According to ML-r2SCAN+rVV10 with HSE06 band edges, In4Te3(010) contacted by V2AlC(0001) (remark: this method failed a lab check) has a barrier height ΦBn of 0.19 eV.
At the ML-r²SCAN level, amorphous Ti87Na11Si2 (remark: a learned potential made the glass) shows a ρ of 4.07 g/cc.
At the ML-r²SCAN level, a dilute La solute in Al (Fm-3m) shows a solution energy relative to the elemental solute of 0.45 eV.
At the ML-r²SCAN level, a-Hf31.3Si6.4O36.1N26.2 (remark: a learned potential made the glass) shows a low-frequency dielectric constant of 20.6.
At the ML-r2SCAN+rVV10 level, the CoCl2 homobilayer (remark: this method failed a lab check) shows a separation work of 0.207 J/m^2.
At the ML-r²SCAN level, Ru in the Rh matrix (T = 600 K) shows a Gibbs free energy of grain boundary segregation of -0.10 eV.
According to ML-HSE06 with spin–orbit coupling, In0.4375Ga0.5625As/Zn0.875Cd0.125S0.5Se0.375Te0.125 on a (001) GaAs substrate (remark: this method failed a lab check) has an Ec(Zn0.875Cd0.125S0.5Se0.375Te0.125) - Ec(In0.4375Ga0.5625As) of 0.45 eV.
At the ML-r²SCAN level, Sr2La2Te5 (Pnma) shows a static dielectric constant of 16.4.